Estimated by a model fitted to DFT

With ML-r2SCAN+rVV10, we obtain for hexagonal lanthanum(0001) on lithium peroxide (0001) (remark: this method failed a lab check: work of separation) a work of separation of 9.1 J/m².